Neural-network predictions for known or invented materials (not simulated directly).

ErRhS (Pnma)
functional: ML-DFT-r2SCAN
stiffness matrix element C12: 98 GPa

Ac3CrN5 (I4/mcm, No. 140)
functional: ML-DFT-r2SCAN
Poisson's ratio σ: 0.275

CaCd2PbSe4 (P3m1, No. 156), at 300 K
functional: ML-DFT-r2SCAN
Γ_4ph as a percentage of Γ_total for heat-carrying phonons: 18.1

Nb2CrRh9 (P4/mmm, No. 123)
functional: ML-DFT-r2SCAN
Fermi-level density of states g(EF) in the presence of SOC: 0.68 per eV per atom